## amorphous Al0.51Si0.39Y0.1Ox
an ML model of a learned potential results
density: 2.84 g/cm³